Surrogate-model predictions

{"compound": "ZnSe", "system": "(Feᵢ + In(Zn)) complex", "method": "ML-estimated DFT-HSE06", "remark": "shallow levels aren't counted", "(3+/2+) level relative to the valence band maximum [eV]": 0.02}
{"compound": "orthorhombic HfO₂", "space_group": "Pca2₁, #29", "system": "(Sc(Hf) + Br(O)) complex", "method": "ML-estimated DFT-HSE06", "remark": "shallow levels aren't counted", "(3+/2+) level relative to the valence band maximum [eV]": 0.38}
{"compound": "monoclinic ZnGaInO₄", "space_group": "P2/m, #10", "system": "(Si(O) + As(Zn)) complex, compositionally ordered alloy", "method": "estimated DFT-HSE06", "complex binding energy ((As(Zn)–Si(O))•••••••• formed from As(Zn)••• + Si(O)•••••, > 0 is attractive) [eV]": -2.91}
{"compound": "4H-SiC", "space_group": "P63mc", "system": "Sn on C's site next to Ti on Si's site", "method": "surrogate DFT-HSE06", "remark": "shallow levels aren't counted", "(2+/+) level relative to the valence band maximum [eV]": 0.37}
{"compound": "hexagonal La₂O₃", "space_group": "P-3m1, #164", "system": "(F(O) + C(O)) complex", "method": "estimated DFT-HSE06", "remark": "shallow levels aren't counted", "(5+/3+) level relative to the valence band maximum [eV]": 2.75}
{"compound": "monoclinic ZrO₂", "space_group": "P2₁/c, #14", "system": "(Liᵢ + Coᵢ) complex", "method": "estimated DFT-HSE06", "remark": "shallow levels aren't counted", "(+/0) level relative to the valence band maximum [eV]": 4.52}
{"compound": "wurtzite GaN", "space_group": "P63mc", "system": "Ca on Ga's site next to interstitial vanadium (V, which isn't a vacancy)", "method": "estimated DFT-HSE06", "complex binding energy (E_F at the VBM, > 0 is attractive) [eV]": 1.46}
{"compound": "bixbyite In₂O₃", "space_group": "Ia-3, #206", "system": "(Crᵢ + V(O)) complex", "method": "estimated DFT-HSE06", "complex binding energy (Fermi level at the host's own trapped hole's level, > 0 is attractive) [eV]": -1.66}
{"compound": "ordered ferroelectric ZrHfO₄", "space_group": "Pc, #7", "system": "Cuᵢ migration, +2 charge state", "method": "surrogate DFT-HSE06", "migration barrier [eV]": 1.75}
{"compound": "β-Ga₂O₃", "system": "(Gaᵢ + B(Ga)) complex", "method": "ML-estimated DFT-HSE06", "complex binding energy (E_F at midgap, > 0 is attractive) [eV]": 1.6}
{"compound": "GaAs", "system": "(Y(Ga) + Nb(Ga)) complex", "method": "estimated DFT-HSE06", "complex binding energy (neutral pair from neutral constituents, > 0 is attractive) [eV]": 0.1}